GeBPO₅ [P1, No. 1], point defect F(O), in the growth that favours it most by ML-r2SCAN+rVV10 with HSE06 band edges (remark: further charges may be stable) => midgap formation energy 1.4 eV
non-crystalline 36.5Nb₂O₅-22.2In₂O₃-41.3ZnO (mol%) by ML-r2SCAN+rVV10 (remark: a learned potential made the glass) => mass density (ρ) 5.5 g/cm^3